| Formula | Symmetry | System | Method | Remark | Result |
|---|---|---|---|---|---|
| ReS4V | Pmma | Vac_Re defect | ML-r2SCAN with HSE06 band edges | further charges may be stable | transition level above valence band (+1/0) 0.14 eV |
| K2Ti(OH)6 | R-3 | - | ML-r2SCAN+rVV10 | without LO-TO splitting | highest zone-center phonon frequency 3695 cm-1 |
| Si0.625Ge0.375/Zn0.75Cd0.25S0.625Se0.375 on InP(001) | - | - | ML-HSE06 + SOC | this method failed a lab check | hole barrier from the first layer into the second 1.22 eV |
| (103) Ba2IrO4 surface | I4/mmm | - | ML-r2SCAN | - | surface energy 0.97 J/m2 |
| Lu3Hf on amorphous ZrO2 with 7 O/nm² between them | - | - | ML-r2SCAN | a learned potential made the glass; this method failed a lab check | effective work function 3.50 eV |
| InPtSn | F-43m | Pt diffusion via vacancies, path: the easiest | ML-r2SCAN on a learned potential's paths | - | migration barrier 2.24 eV |
| LaIr2 contact on GaN(10-10) | - | - | ML-r2SCAN | - | interface energy 1.14 J/m² |
| cubic CsBr(110)/tetragonal AlInP2(112) [zincblende (110)] interface, fit 2 | - | - | ML-r2SCAN+rVV10 with HSE06 band edges | - | valence offset (film less substrate) -2.04 eV |